Calculated results with some random noise added

1. wurtzite GaN, nearest-neighbour pair of a vacant Ga site and In at a site normally held by Ga: approximate HSE06 (remark: In_Ga–v_Ga can rearrange into a lower defect) charge transition level (0/-1) below the conduction band minimum 1.64 eV